ML-DFT-r2SCAN gives orthorhombic Fe4InRbS6 (space group Amm2) an effective mass of electrons of 9.5 m0. ML-DFT-HSE06 gives tetragonal GdSbO4 (space group I4_1md) an ε_inf of 3.85. ML-HSE06 + SOC predicts that In0.1875Al0.8125N/Al0.4375Ga0.5625N on ZnO(10−10) (remark: this method failed a lab check) has a conduction-band offset (Al0.4375Ga0.5625N minus In0.1875Al0.8125N) of 0.13 eV. an ML model of a dielectric-dependent hybrid + SOC predicts that the NaTaO3/NaSbO3 heterojunction, strained to NaNbO3 (001) (remark: this method failed a lab check) has a conduction-band offset (NaSbO3 minus NaTaO3) of -1.44 eV. ML-DFT-r2SCAN predicts that orthorhombic Ti2MgBa2O7 (space group Pbca) has an effective mass of electrons of 1.71 m0. ML-DFT-r2SCAN gives Ni2Au4Zn3Pd (space group P-4m2) a modulus of rigidity of 34.4 GPa. ML-DFT-r2SCAN predicts that monoclinic Al2GaInO6 (space group C2/c) has a static k value of 10.0. ML-DFT-r2SCAN gives the (010) surface of Ag2Hf(SeO3)2Cl2 (space group Cmce) (from the bulk band edges) a VBM depth below vacuum of 6.17 eV. ML-r2SCAN+rVV10 gives amorphous Hf0.5Ta0.22Zr0.21P0.07O0.94N0.8 (remark: a learned potential made the glass) a ΔE_f of -2.57 eV per atom. ML-r2SCAN+rVV10 predicts that amorphous Ga46Sb31Ag23 (remark: a learned potential made the glass) has a mass density of 6.66 g/cc. ML-DFT-r2SCAN predicts that the (010) face of monoclinic K2LiLaB2O6 (space group P2_1/c) has a specific surface energy of 0.69 J/m². ML-r2SCAN+rVV10 gives amorphous Hf0.62Zr0.38O1.41N0.4 (remark: a learned potential made the glass) a Young modulus of 154 GPa.